Properties predicted by machine learning for real and hypothetical materials (not simulated directly):

When monoclinic CsHgGaSe₃ (C2/c) (temperature: 300) is calculated with ML-r²SCAN, the κL (avg., isotopically pure, 300 K, r2SCAN-BTE) is 0.4 W m⁻¹ K⁻¹.
When cubic Si₃N₄ (Fd3̄m) is calculated with ML-r²SCAN, the κL (avg., isotopically pure, 300 K, r2SCAN-BTE) is 116 W m⁻¹ K⁻¹.
We ran ML-r²SCAN on orthorhombic DyTm₃O₆ (Aem2) (at a temperature of 300 K) and found that its lattice contribution to thermal conductivity in the isotopically pure limit is 8 W m⁻¹ K⁻¹.
We ran ML-r²SCAN on orthorhombic Zn₃CdSn₄S₉O₃ (Ibam) and found that its κL (avg., isotopically pure, 300 K, r2SCAN-BTE) is 2.9 W m⁻¹ K⁻¹.
When tetragonal Ba₂CaMoO₆ (I4/m) is calculated with ML-r²SCAN, the κL (avg., isotopically pure, 300 K, r2SCAN-BTE) is 1.4 W m⁻¹ K⁻¹.
When YZn2MoO6 (Ama2) (at 300 K) is calculated with ML-r²SCAN, the lattice contribution to thermal conductivity in the isotopically pure limit is 3.2 W m⁻¹ K⁻¹.
We ran ML-r²SCAN on RbMgH3 (P63/mmc) (at 300 K) and found that its lattice contribution to thermal conductivity in the isotopically pure limit is 8 W m⁻¹ K⁻¹.
We ran ML-r2SCAN+rVV10 on orthorhombic BiCuSe₂ (Pnma) (at a temperature of 300 K) and found that its lattice contribution to thermal conductivity in the isotopically pure limit is 1.6 W m⁻¹ K⁻¹.
When Zn15PdTe15 (Pmn21) (at 300 K) is calculated with ML-r²SCAN, the lattice contribution to thermal conductivity in the isotopically pure limit is 8 W m⁻¹ K⁻¹.
We ran ML-r²SCAN on orthorhombic Ho₂TiO₄Se (Pbcm) (at a temperature of 300 K) and found that its lattice contribution to thermal conductivity in the isotopically pure limit is 4 W m⁻¹ K⁻¹.
When trigonal NaLi₂YP₂ (P3̄m1) (at a temperature of 300 K) is calculated with ML-r2SCAN+rVV10, the lattice contribution to thermal conductivity in the isotopically pure limit is 4 W m⁻¹ K⁻¹.
When tetragonal PdSiSe₃ (P4̄2m) is calculated with ML-r2SCAN+rVV10, the κL (avg., isotopically pure, 300 K, r2SCAN-BTE) is 11 W m⁻¹ K⁻¹.
When Mg2PdTe2 (I-42d) (at 300 K) is calculated with ML-r²SCAN, the lattice contribution to thermal conductivity in the isotopically pure limit is 1.9 W m⁻¹ K⁻¹.
We ran ML-r²SCAN on Sc2O(SbO4) (P-1) (at 300 K) and found that its lattice contribution to thermal conductivity in the isotopically pure limit is 4 W m⁻¹ K⁻¹.
We ran ML-r²SCAN on Ca2OBr2 (Ibam) (at 300 K) and found that its lattice contribution to thermal conductivity in the isotopically pure limit is 1.5 W m⁻¹ K⁻¹.
When orthorhombic AgMgAlTe₃ (C222₁) (temperature: 300) is calculated with ML-r2SCAN+rVV10, the κL (avg., isotopically pure, 300 K, r2SCAN-BTE) is 1.9 W m⁻¹ K⁻¹.
We ran ML-r2SCAN+U on CaNiF5 (P31) (at 300 K) and found that its lattice contribution to thermal conductivity in the isotopically pure limit is 1.7 W m⁻¹ K⁻¹.
We ran ML-r2SCAN+rVV10 on monoclinic YAg₂ScS₄ (P2/m) (temperature: 300) and found that its κL (avg., isotopically pure, 300 K, r2SCAN-BTE) is 0.9 W m⁻¹ K⁻¹.
When trigonal NaBa₃SbS₆ (P31m) is calculated with ML-r²SCAN, the κL (avg., isotopically pure, 300 K, r2SCAN-BTE) is 1.1 W m⁻¹ K⁻¹.
We ran ML-r²SCAN on Ba6GePdO10 (Pnma) (at 300 K) and found that its lattice contribution to thermal conductivity in the isotopically pure limit is 1.3 W m⁻¹ K⁻¹.
We ran ML-r²SCAN on KNi2CoO6 (P1) and found that its κL (avg., isotopically pure, 300 K, r2SCAN-BTE) is 21 W m⁻¹ K⁻¹.
When rhombohedral KIrS₂ (R3̄m) (temperature: 300) is calculated with ML-r²SCAN, the κL (avg., isotopically pure, 300 K, r2SCAN-BTE) is 12 W m⁻¹ K⁻¹.
We ran ML-r²SCAN on tetragonal Ag₂MgGeS₄ (I4̄2m) (at a temperature of 300 K) and found that its lattice contribution to thermal conductivity in the isotopically pure limit is 1.0 W m⁻¹ K⁻¹.
When orthorhombic ordered Ga₀.₂₅Sc₀.₇₅N (Pmn2₁) (at a temperature of 300 K) is calculated with ML-r²SCAN, the lattice contribution to thermal conductivity in the isotopically pure limit is 31 W m⁻¹ K⁻¹.
When trigonal BeZn₂HgTe₄ (P3m1) (at a temperature of 300 K) is calculated with ML-r2SCAN+rVV10, the lattice contribution to thermal conductivity in the isotopically pure limit is 4 W m⁻¹ K⁻¹.
When hexagonal PbBe₃Al₂O₇ (P6₃mc) is calculated with ML-r²SCAN, the κL (avg., isotopically pure, 300 K, r2SCAN-BTE) is 7 W m⁻¹ K⁻¹.
When orthorhombic ordered RaCdAs₁.₅P₀.₅ (Pnma) (at a temperature of 300 K) is calculated with ML-r2SCAN+rVV10, the lattice contribution to thermal conductivity in the isotopically pure limit is 1.6 W m⁻¹ K⁻¹.
When hexagonal CaZn₇O₈ (P6̄m2) is calculated with ML-r²SCAN, the κL (avg., isotopically pure, 300 K, r2SCAN-BTE) is 17 W m⁻¹ K⁻¹.
We ran ML-r²SCAN on monoclinic AlSbO₄ (P2/c) and found that its κL (avg., isotopically pure, 300 K, r2SCAN-BTE) is 24 W m⁻¹ K⁻¹.
When MgIn2S4 (I-42m) (at 300 K) is calculated with ML-r2SCAN+rVV10, the lattice contribution to thermal conductivity in the isotopically pure limit is 9 W m⁻¹ K⁻¹.
We ran ML-r²SCAN on Gd2Si2O7 (P41212) (temperature: 300) and found that its κL (avg., isotopically pure, 300 K, r2SCAN-BTE) is 4 W m⁻¹ K⁻¹.
When monoclinic ScBiO₄ (P2/c) (at a temperature of 300 K) is calculated with ML-r²SCAN, the lattice contribution to thermal conductivity in the isotopically pure limit is 10 W m⁻¹ K⁻¹.